{"formula": "tetragonal Rh7PdZn6Te", "sg": "P4mm", "xc": "ML-r2SCAN meta-GGA", "Drude plasma frequency [eV]": 4.53}
{"formula": "GaAs0.1875Sb0.8125/Hg0.3125Cd0.6875Se on GaAs(001)", "xc": "ML-HSE06 + spin-orbit coupling", "remark": "this method failed a lab check", "conduction-band offset (Hg0.3125Cd0.6875Se minus GaAs0.1875Sb0.8125) [eV]": -1.00}
{"formula": "rhombohedral Sn7WO16", "sg": "R-3", "xc": "ML-r2SCAN meta-GGA", "predicted electronic band gap [eV]": 0.00}
{"formula": "hexagonal Dy3CuGeSe7", "sg": "P6_3", "case": "nickel-for-copper substitution, in the growth limit that most favours this defect", "xc": "ML-r²SCAN with HSE06 band edges", "remark": "further charges may be stable", "ΔH_f (E_F = E_VBM + E_g/2) [eV]": 0.75}